Machine-learning estimates, not calculations

crystal  method  remark  ideal work of separation (W_sep) [J m-2]
P6222 NbGe2(10-10) on I4/mmm Pt2Si(101)  estimated r2SCAN+rVV10  -  2.77
Pm-3m FeNi3(110) on P-4m2 AlInAs2(112) [zincblende (110)]  estimated r2SCAN+rVV10  this method failed a lab check: work of separation  2.71
Fm-3m K2S(110) on Pnma LaYO3(100)  estimated r2SCAN+rVV10  -  0.68
MgAu(100) (Pm-3m) on Nb(110) (Im-3m)  estimated r2SCAN+rVV10  -  3.2